# Values estimated by a neural network (not first-principles results)

Calculations on a vacancy on the oxygen sublattice (VO) in tetragonal La6Ti10SiO31 [I41/amd] with ML-DD-RSH-CAM (remark: further charges may be stable) yield a (0/+1) CTL above the VBM of 4.82 eV. With ML-r²SCAN with HSE06 band edges, we obtain for interstitial N in ZrW2N4 [Pbcn] (remark: further charges may be stable) a (0/+1) CTL above the VBM of 0.13 eV. With ML-HSE06, we obtain for Pm on Cd's site in Cu2CdSnSe3S [Cm] (remark: further charges may be stable; 4f levels left out) a (0/+1) CTL above the VBM of 0.73 eV. Calculations on gallium-site niobium (NbGa) in rhombohedral GaAl3O6 [R-3] with ML-r²SCAN with HSE06 band edges (remark: further charges may be stable) yield a (0/+1) CTL above the VBM of 4.52 eV. Calculations on Y vacancy in Y2MoO6 [I41/acd] with ML-HSE06 (remark: further charges may be stable) yield a (0/+1) CTL above the VBM of 1.34 eV. Calculations on nitrogen-site selenium (SeN) in tetragonal BaZrN2 [P4/nmm] with ML-r²SCAN with HSE06 band edges (remark: further charges may be stable) yield a (0/+1) CTL above the VBM of 2.08 eV. With ML-r²SCAN with HSE06 band edges, we obtain for a vacancy on the sulfur sublattice (VS) in monoclinic AgIr(SO4)2 [C2/m] (remark: further charges may be stable) a (0/+1) CTL above the VBM of 0.64 eV. With ML-r²SCAN with HSE06 band edges, we obtain for oxygen-site nitrogen (NO) in rhombohedral Ba7Zr(BO3)6 [R-3] (remark: further charges may be stable) a (0/+1) CTL above the VBM of 0.67 eV. Calculations on yttrium-site zirconium (ZrY) in cubic Y2O3 (yttrium sesquioxide) [Ia-3] with ML-PBE0 (remark: further charges may be stable) yield a (0/+1) CTL above the VBM of 5.41 eV. With ML-r²SCAN with HSE06 band edges, we obtain for a strontium self-interstitial (Sr_i) in orthorhombic SrHfS3 (strontium hafnium sulfide) [Pnma] (remark: further charges may be stable) a (0/+1) CTL above the VBM of 2.31 eV. With ML-r²SCAN with HSE06 band edges, we obtain for O vacancy in K2(NO3)(N3) [Amm2] (remark: further charges may be stable) a (0/+1) CTL above the VBM of 0.71 eV. Calculations on N on S's site in Mg4Se3S [Pmn21] with ML-HSE06 (remark: further charges may be stable) yield a (0/+1) CTL above the VBM of 0.35 eV. Calculations on a magnesium self-interstitial (Mg_i) in LiNbO3-type magnesium metastannate with ML-HSE06 (remark: further charges may be stable) yield a (0/+1) CTL above the VBM of 4.07 eV. Calculations on a hydrogen interstitial (H_i) in orthorhombic Zn2VN3 [Cmc21] with ML-r²SCAN with HSE06 band edges (remark: further charges may be stable) yield a (0/+1) CTL above the VBM of 2.18 eV. Calculations on a boron self-interstitial (B_i) in monoclinic KPbB5O9 [P21/c] with ML-r²SCAN with HSE06 band edges (remark: further charges may be stable) yield a (0/+1) CTL above the VBM of 3.92 eV. With ML-HSE06, we obtain for Cl on O's site in HfW2O8 [Cmc21] (remark: further charges may be stable) a (0/+1) CTL above the VBM of 3.56 eV. With ML-HSE06, we obtain for a phosphorus-on-sodium antisite defect (PNa) in orthorhombic NaMgCd3P3 [Ama2] (remark: further charges may be stable) a (0/+1) CTL above the VBM of 0.72 eV. With ML-HSE06, we obtain for O vacancy in Tl2WO4 [P-1] (remark: further charges may be stable) a (0/+1) CTL above the VBM of 2.29 eV. Calculations on oxygen-site fluorine (FO) in tetragonal BaLa2PdO5 [P4/mbm] with ML-r²SCAN with HSE06 band edges (remark: further charges may be stable) yield a (0/+1) CTL above the VBM of 2.98 eV. With ML-r²SCAN with HSE06 band edges, we obtain for beryllium-site aluminum (AlBe) in chalcopyrite BeSnP2 (remark: further charges may be stable) a (0/+1) CTL above the VBM of 1.60 eV. With ML-HSE06, we obtain for phosphorus-site oxygen (OP) in trigonal BaMg2P2 [P-3m1] (remark: further charges may be stable) a (0/+1) CTL above the VBM of 1.71 eV. With ML-r²SCAN with HSE06 band edges, we obtain for sulfur-site fluorine (FS) in tetragonal B2CS [P-4m2] (remark: further charges may be stable) a (0/+1) CTL above the VBM of 1.49 eV. With ML-HSE06, we obtain for interstitial Sb in Zn3(SbO4)2 [P21/c] (remark: further charges may be stable) a (0/+1) CTL above the VBM of 3.17 eV. Calculations on yttrium-site zirconium (ZrY) in monoclinic CsY(CO3)2 [C2/c] with ML-HSE06 (remark: further charges may be stable) yield a (0/+1) CTL above the VBM of 4.46 eV.